ML estimates for real and hypothetical materials (not first-principles results)

1. Zr9Ta7Ti2Al3C15 [C2/c]: ML-r2SCAN predicted band gap 0.00 eV